Machine-learning estimates, not calculations

Q: What does ML-HSE06 give for a vacancy on the O sublattice immediately neighbouring Si on the O sublattice in monoclinic HfO2 (space group P21/c)?
A: The complex binding energy, Si_O(-2) + v_O(+2) → Si_O–v_O(0) is 2.72 eV.

Q: What does estimated HSE06 give for the F_Sb-Sc_Ga complex in GaSb-I (remark: shallow levels aren't counted)?
A: The distance of the +2/+1 level below the conduction band is 0.56 eV.

Task: estimate the ML-r2SCAN result for interstitial silicon diffusion in ZnO (space group P63mc) (wurtzite, charge 0).
Answer: migration enthalpy 0.96 eV

Q: What does surrogate HSE06 give for La substituting for Sc paired with interstitial H in cubic Sc2O3 (space group Ia-3)?
A: The stabilization energy of the pair in La_Sc(0) + H_i(+1) → La_Sc–H_i(+1) is 0.08 eV.

Task: estimate the estimated HSE06 result for a nearest-neighbor pair of an extra, interstitial Cl atom and Si on the N site in wurtzite AlN.
Answer: stabilization energy of the pair in Si_N(+1) + Cl_i(+1) → Si_N–Cl_i(+2) 1.14 eV

Task: estimate the surrogate HSE06 result for Ca on Al's site next to interstitial C in theta-Al2O3.
Answer: complex binding energy, Ca_Al(-1) + C_i(+2) → Ca_Al–C_i(+1) 1.53 eV

Task: estimate the ML-HSE06 result for the Ga_C-V_C pair [0] in C (space group Fd-3m) (diamond-cubic).
Answer: diffusion barrier 9.31 eV

Q: What does ML-HSE06 give for Nb on Al's site next to Si on Al's site in rhombohedral perovskite LaAlO3?
A: The energy released by the reaction Nb_Al(0) + Si_Al(+1) → Nb_Al–Si_Al(+1) is 0.14 eV.